Surrogate-model predictions

film of NbN(100) [Fm-3m] on ZrB2(10-11) [P6/mmm] / estimated r²SCAN+rVV10 / separation work 2.64 J/m2
film of PtSn2(110) [Fm-3m] on Ti3AlC2(0001) [P63/mmc] / estimated r²SCAN+rVV10 / separation work 3.3 J/m2
Pt(111)/N-terminated Ti3AlN(001) interface / estimated r²SCAN+rVV10 (remark: this method has passed no lab check, and failed one on pairs that react) / ideal work of separation (W_sep) 4.47 J/m2
film of Ru(10-10) [P63/mmc] on ScRh3(100) [Pm-3m] / estimated r²SCAN+rVV10 / separation work 5.37 J/m2
film of Co2MnSn(100) [Fm-3m] on SrSnO3(010) [Pnma] / estimated r²SCAN+rVV10 (remark: this method failed a lab check: work of separation) / separation work 2.84 J/m2
Pnma Nb2C(100) on Pm-3m SrHg(100) / estimated r²SCAN+rVV10 / separation work 2.21 J/m2
film of YScO3(100) [Pnma] on GdTaO4(001) [P2/c] / estimated r²SCAN+rVV10 / separation work 1.97 J/m2
film of YPt3(110) [Pm-3m] on Ti3InN(100) [Pm-3m] / estimated r²SCAN+rVV10 / separation work 4.44 J/m2
film of Bi(0001) [R-3m] on Rb2PtC2(11-20) [P-3m1] / estimated r²SCAN+rVV10 (remark: this method failed a lab check: work of separation) / separation work 0.57 J/m2
film of HgIn(10-14) [R-3m] on LaRh(001) [Cmcm] / estimated r²SCAN+rVV10 / separation work 2.19 J/m2
P42/mnm IrO2(110) on P6/mmm TiB2(10-12) / estimated r²SCAN+rVV10 / separation work 5.57 J/m2
Pd(001)/TiSi-terminated Ti5Si3(10−11) interface / estimated r²SCAN+rVV10 (remark: this method has passed no lab check, and failed one on pairs that react) / ideal work of separation (W_sep) 4.59 J/m2